Predictions of a model fitted to DFT

Cs12KRb3S8 [Pbam] | ML-HSE06 hybrid DFT | estimated band gap with spin-orbit coupling 2.78 eV
Tl4BaNb6O18 [R3c] | ML-HSE06 hybrid DFT | estimated band gap with spin-orbit coupling 2.73 eV
Ba4ZrTiS8 [Cmm2] | ML-r2SCAN+rVV10 | estimated band gap with spin-orbit coupling 1.27 eV
NiIrTi2 [No. 225] | ML-r2SCAN meta-GGA | estimated band gap with spin-orbit coupling 0.00 eV